Estimates, from a fitted model

ML-estimated formation energy [eV per atom]
ZnPdO3: -1.0
FeS<sub>4</sub>Y<sub>2</sub>: -1.8
CuAs<sub>0.9</sub>P<sub>0.1</sub>O<sub>5.5</sub>H<sub>4</sub>: -1.2
TiZnCo2: -0.35
Ga<sub>12</sub>Mn: -0.10
Mn<sub>2</sub>N<sub>0.7312</sub>S<sub>0.1828</sub>: -0.41
FeIn<sub>2</sub>LiP<sub>3</sub>: -0.41
Br2Cd3CsI7: -0.9
ordered K<sub>0.25</sub>Li<sub>0.75</sub>F: -3.1
Ag<sub>4</sub>Nb: 0.14
AgAs<sub>6</sub> (space group No. 62): 0.06
CdHo<sub>2</sub>I<sub>8</sub>: -1.3
Rb2NaSmCl6: -2.4
W2O5: -2.1
Cs2IrBr6: -1.2
H<sub>6</sub>NiO<sub>7</sub>S (space group No. 9): -1.2
Fe<sub>4</sub>Gd<sub>3</sub>: -0.10
Cl<sub>6</sub>Cs<sub>2</sub>LiNd: -2.5
SnTe<sub>0.98</sub>O<sub>0.02</sub>: -0.31
HoHg3: -0.45
CuPbPd: -0.17
Ga<sub>4</sub>O<sub>4</sub>Si: -1.9
ordered HgSe<sub>0.2</sub>S<sub>0.8</sub> (space group No. 156): -0.23
CdTe<sub>3</sub>: -0.19